# Estimates from a network trained on simulations for known or invented materials (not calculations)

According to ML-r²SCAN, the (100) SnFeMg surface in Cmcm has a work function of 4.1 eV.
At the ML-r2SCAN+rVV10 level, the (111) HgTl2SiTe2Se2 surface in Fmm2 shows a surface energy of 0.3 J/m2.
At the ML-r2SCAN+rVV10 with HSE06 band edges level, a cubic PbS(111)/tetragonal Ba2HfS4(001) heterostructure shows a valence offset (film less substrate) of 1.3 eV.
According to ML-r²SCAN, GaNiGe in F-43m has a shear modulus of 45 GPa.
According to ML-r²SCAN, amorphous S72Fe28 at 2.248 g/cm³ (remark: a learned potential made the glass) has a static dielectric constant of 14.
At the ML-BEEF-vdW, on RPBE's structures level, the (10-10) MoP surface in P6_3/mmc shows an adsorption energy of N by BEEF-vdW of 0.0 eV.
At the ML-r2SCAN+rVV10 with HSE06 band edges level, V(110) on top of ZrSiO4(101) (zircon type) shows an electron barrier of 1.9 eV.
At the ML-r²SCAN level, amorphous Se52La25Sr23 oxide (remark: a learned potential made the glass) shows a formation energy of -2.4 eV/atom.
According to ML-r²SCAN, Ga in dilute solid solution in Zr in P6_3/mmc has a heat of solution from its element of -0.9 eV.
According to ML-r²SCAN, Ba3AgSn3 in C2/m has a shear modulus of 20 GPa.
At the ML-HSE06 with spin–orbit coupling level, GaAs0.75P0.25/In0.625Ga0.375P on GaAs(001) (remark: this method failed a lab check) shows an electron barrier from the first layer into the second of -0.1 eV.
At the ML-r2SCANh level, SnAl2Te in I-42d shows a static dielectric constant of 13.
According to ML-r2SCAN+rVV10 with HSE06 band edges, a cubic Mo(110) contact to cubic MgO(100), coincidence cell 2 (remark: this method failed a lab check) has an electron barrier of 3.1 eV.
At the ML-r2SCAN+rVV10 level, Ca6C6SO in P1 shows a mean lattice thermal conductivity with one isotope of each element at 300 K by the Boltzmann equation in r2SCAN of 2.8 W/(m K).
At the ML-r2SCAN+rVV10 with HSE06 band edges level, a cubic TiC(100) contact to rhombohedral ZnSnO3(11-20) (remark: this method failed a lab check) shows an electron barrier of 0.3 eV.
At the ML-r²SCAN level, Lu3CrCu3Pd8 in I4/mmm shows a bulk modulus of 139 GPa.
At the ML-r2SCAN, quasi-harmonic to first order level, PrScO3 in Pnma shows a mean linear thermal expansion at 300 K by r2SCAN of 7 10⁻⁶/K.
At the ML-r2SCAN+rVV10 level, amorphous Al88In12 oxynitride with 18% N (remark: a learned potential made the glass) shows a density of 3.7 g/cm³.
At the ML-HSE level, the (201) FeYBaO4 surface in Pnma (from the bulk band edges) shows an ionization potential of 5.5 eV.
According to ML-GGA-PBEsol, Nd2Cu2Hg in P4/mbm has a shear modulus of 22 GPa.
At the ML-r2SCAN+U level, Nb12V3W2O28 in Cmmm (at 300 K) shows an isotopically pure lattice thermal conductivity of 12 W/(m K).
According to ML-r2SCAN+rVV10, the (10-11) AgRh2Ba6 surface in P-31m has a work function of 2.3 eV.
At the ML-r²SCAN level, the Te_Nb–Nb_Te double antisite in NbFeTe2 in Pmna (charge: 0) shows an energy to exchange two nearby atoms of 3.5 eV.
According to ML-r²SCAN, the (10-2) LiI surface in P2_1 has an ionization potential of 6.7 eV.
At the ML-r2SCAN+rVV10 with HSE06 band edges level, a hexagonal Zn(0001) contact to cubic Mg2Si(111) (remark: this method failed a lab check) shows an electron barrier of 0.1 eV.
According to ML-HSE, amorphous As20S80 (remark: a learned potential made the glass) has a predicted gap without tail states of 2.9 eV.
At the ML-r²SCAN level, the (111) NbSi3 surface in Pm-3m shows an adsorption energy of O by r2SCAN of -0.9 eV.
At the ML-HSE06 with spin–orbit coupling level, the interface of GaSb with InxAl1−xAs (x = 0.3125), coherently strained to (110)-oriented GaSb (remark: this method failed a lab check) shows an electron barrier from the first layer into the second of -0.4 eV.
According to ML-r²SCAN, crystalline Ru on amorphous HfSiO4 with 7 O/nm² between them (remark: a learned potential made the glass) has a unrelaxed work of separation of 0.7 J/m².
According to ML-HSE, the (101) orthorhombic Zr2WO12P2 surface (from the bulk band edges) has an ionization potential of 9.5 eV.
According to ML-r²SCAN, AgHoTe2 in P3m1 (temperature: 300) has a mean lattice thermal conductivity with one isotope of each element at 300 K by the Boltzmann equation in r2SCAN of 0.8 W/(m K).
At the ML-r2SCAN with HSE06's shift level, a-Si9Sb54Te37 (at.%) (remark: a learned potential made the glass; this method failed a lab check) shows a predicted Tauc gap of 0.4 eV.